Estimates, from a fitted model

ML-estimated resistivity ρ [μΩ-cm]
Sm2NiCu4Ge2, 69
CeZn0.8In3.2Pt, 37.3
TmIrIn5, 17.7
Gd0.95Sc0.05, 154
Ce3Ni2C1.5B0.5N2.92, 133
NaMnGa, 208
NdRh3N (Pm-3m, cubic), 52
CaMnAg2, 24.4
NbSiSe, 102
Ga3IrTb2, 77
YbRhAs, 151
CaGeRh (Pnma, orthorhombic), 46.5
P2CRh2Dy, 110
LaCuPO (P4/nmm, tetragonal), 261
Ba3PbSi, 267
Tm2Fe3Ge5, 265
In4Pd3, 14.8
PrGa4Co, 36.5
Nb2V2Ga3, 53
CaCo0.372Cu1.488P2, 38.6
Co0.27Rh0.75Se, 105
Ga8Ir2S, 199
GeMo, 128
Ba3HN, 203
CoPtO (P-62m, hexagonal), 29.4
La2.94Nd0.06Ni2Br2C2.92, 142
Gd4MnGa6Ge6, 94
TaNi2Se3 (P2_1/m, monoclinic), 206
ZrITe, 106
YNiS2 (Pnma, orthorhombic), 194
MnSbN, 149
TiGeO, 121